Rough figures, taken from calculations and perturbed at random

Formula & Space group & Case & Method & Remark & Result \\
\hline
4H-SiC & - & C-Mg pair (CSi–MgSi) & approximate HSE & - & E$_{b}$ (E$_{F}$ at the VBM, > 0 is attractive) 0.55 eV \\
HfZrO4 & Pc & Al on Zr's site next to Sc on Hf's site, an ordered alloy & approximate HSE & Al_Zr–Sc_Hf(+2) can rearrange into a lower defect; the host may rearrange around Al_Zr–Sc_Hf(+2); the host may rearrange around Al_Zr–Sc_Hf(0); Al_Zr–Sc_Hf can rearrange into a lower defect & (2+/0) defect level above the top of the valence band 0.32 eV \\